Machine-learning estimates (not simulated directly):

| Formula | Symmetry | Method | Magnetisation μ0M [T] |
|---|---|---|---|
| AuSi2Ir | Pmma, orthorhombic | ML-r²SCAN | 0.015 |